Estimated by a model fitted to DFT

With ML-r2SCAN+rVV10, we obtain for cubic AlP(110) on top of tetragonal ZnIn$_2$Se$_4$(100) a work of separation of 0.69 J/m².
With ML-r2SCAN+rVV10, we obtain for the Y(0001)/Ru-terminated RuSi(111) interface (remark: this method has passed no lab check, and failed one on pairs that react) a work of separation of 3.92 J/m².
Calculations on Pm-3m FeCo(110) on P63/mmc Er(0001) with ML-r2SCAN+rVV10 yield a work of separation of 3.66 J/m².
Calculations on the RuAl(110)/MgWO$_4$(010) interface with ML-r2SCAN+rVV10 (remark: this method failed a lab check: a work of adhesion's change between two substrates) yield a work of separation of 0.94 J/m².
Calculations on Pnma MoGe2(001) on Pnma SrH2(100) with ML-r2SCAN+rVV10 (remark: this method failed a lab check: work of separation) yield a work of separation of 1.48 J/m².
Calculations on Fm-3m Ni(100) on R-3c InF3(01-12) with ML-r2SCAN+rVV10 (remark: this method failed a lab check: work of separation) yield a work of separation of 1.18 J/m².
With ML-r2SCAN+rVV10, we obtain for hexagonal WN(0001) on top of trigonal Ta$_2$C(10$\bar{1}$0) a work of separation of 6.81 J/m².
Calculations on cubic LaSe(100) on top of cubic ZrRh$_3$(100) with ML-r2SCAN+rVV10 yield a work of separation of 2.79 J/m².
With ML-r2SCAN+rVV10, we obtain for rhombohedral LiPb(10$\bar{1}$1) on top of cubic RuAl(100) a work of separation of 3.56 J/m².
Calculations on monoclinic LiTa$_3$O$_8$(110) on top of rhombohedral CuAlO$_2$(01$\bar{1}$2) with ML-r2SCAN+rVV10 yield a work of separation of 0.5 J/m².
With ML-r2SCAN+rVV10, we obtain for cubic Mo(111) on top of rhombohedral Sr$_2$NI(0001) (remark: this method failed a lab check: work of separation) a work of separation of 0.75 J/m².
With ML-r2SCAN+rVV10, we obtain for tetragonal Mo$_2$N(100) on top of hexagonal NbN(10$\bar{1}$2) a work of separation of 3.67 J/m².
With ML-r2SCAN+rVV10, we obtain for TiSi$_2$(021) (Cmcm) on top of cubic CoGa(110) a work of separation of 2.77 J/m².
Calculations on cubic Mo$_3$Si(110) on top of cubic LaBi(100) with ML-r2SCAN+rVV10 yield a work of separation of 2.11 J/m².
With ML-r2SCAN+rVV10, we obtain for TiSi$_2$(021) (Cmcm) on top of cubic Au(100) a work of separation of 2.68 J/m².
With ML-r2SCAN+rVV10, we obtain for cubic Al(111) on top of rhombohedral LaCuO$_2$(11$\bar{2}$0) (remark: this method failed a lab check: work of separation) a work of separation of 1.18 J/m².
Calculations on cubic LaMg(110) on top of monoclinic Ta$_2$Se$_3$(10$\bar{1}$) with ML-r2SCAN+rVV10 yield a work of separation of 1.53 J/m².
With ML-r2SCAN+rVV10, we obtain for I41/a BaMoO4(101) on P63/mmc MoS2(0001) a work of separation of 0.32 J/m².
Calculations on orthorhombic YScO$_3$(100) on top of orthorhombic Sc$_2$Se$_3$(001) with ML-r2SCAN+rVV10 yield a work of separation of 1.38 J/m².
With ML-r2SCAN+rVV10, we obtain for hexagonal ZrTe(10$\bar{1}$0) on top of cubic YbHg(110) a work of separation of 1.34 J/m².
With ML-r2SCAN+rVV10, we obtain for tetragonal SrGa$_4$(112) on top of tetragonal CdSiAs$_2$(101) (remark: this method failed a lab check: work of separation) a work of separation of 0.92 J/m².
With ML-r2SCAN+rVV10, we obtain for hexagonal MgB$_2$(0001) on top of rhombohedral RbTmS$_2$(0001) (remark: this method failed a lab check: work of separation) a work of separation of 0.57 J/m².
Calculations on cubic Nb$_3$Al$_2$C(100) on top of orthorhombic CaSO$_4$(010) with ML-r2SCAN+rVV10 (remark: this method failed a lab check: work of separation) yield a work of separation of 1.08 J/m².
Calculations on cubic K$_2$SnCl$_6$(110) on top of cubic ThO$_2$(110) with ML-r2SCAN+rVV10 yield a work of separation of 0.37 J/m².